Estimates, from a fitted model

Table. ML-estimated static dielectric constant ε(0).
BaGeS₃ | 10.5
LiCaVS₄ (R3̄) | 11.7
Zn₃Fe₂O₆ | 15.4
Ba₅O₁₁Si₃ | 12.6
NaBe₂F₅ | 4.72
CdSO₃ (cadmium sulphite) | 9.7
Na₂TiWO₆ | 72
SrGeN₂ | 14.9
In₂MnCoO₆ | 18.6
DyTaCo₂O₆ | 20.0
Ho₀.₇Y₀.₃N | 57
TlMoAsO₆ | 19.0
Ba₅P₂Nb₂O₁₅ | 13.9
Na₃Ca₂Nb₄O₁₅ | 32.6
SrZr(GeO₃)₃ | 9.9
BaNd2RuO6 (P21/c) | 22.5
K2H6PtO6 | 7.1
AgP2H5O8 | 5.9
BaCu₃Ti₄O₁₂ | 119
BaSiSnO₅ | 11.4
CS₃Ti | 19.0
Gd2PdBaO6 | 19.1
TlO₃ | 14.6
HfMgNb₂O₈ | 21.9